Read every value below as a machine-learned estimate of what the stated method would give, not as a calculation or measurement. Some random noise has been added.

Here the binding energy (positive if they attract) (between neutral defects) for F on S's site next to interstitial Fe in 2H-MoS2 (P63/mmc) is given by estimated HSE06 as about 0.0 eV.
In estimated HSE06, the complex binding energy (> 0 is attractive) for neutral pair from neutral constituents associated with the B_{Al}–Nb_{i} center in zinc blende aluminum arsenide (#216) is 1.0 eV.
The segregation energy (final minus initial energy as the dopant leaves the semiconductor interior for the best interface site) obtained with estimated r2SCAN for an extra vanadium atom between lattice sites at the Ta3Sn/Si (111) interface (remark: an idealized interface) is about -2.8 eV.
The estimated r2SCAN value of the segregation energy (energy change on moving the dopant from inside the semiconductor to its most stable interface site) for the Mn interstitial at the interface of Si (111) with an overlayer of Y (remark: an idealized interface) is about -0.7 eV.
For reference, the estimated HSE06 binding energy of the complex for neutral pair from neutral constituents (positive means attraction) for a lanthanum-for-tin substitution paired with a cobalt-for-tin substitution in tetragonal SnO is 0.3 eV.
Q: What is the estimated HSE06 binding energy (positive if they attract) (between neutral defects) for a defect pair of a Bi dopant on a Zn site and Au at an interstitial site (Bi_Zn–Auᵢ) in IGZO (P2/m, no. 10, alloy in an ordered configuration)? A: 1.57 eV.
If you need the interfacial work of separation (both surfaces relaxed, impurity retained by the one that binds it more strongly) for the V (110)/ZrO2 (110) (polar orthorhombic hafnia type) interface after the addition of 2.7e14 atoms/cm² of O (remark: this method failed a lab check: a work of adhesion's change between two substrates), estimated r2SCAN+rVV10 gives 2.3 J/m².
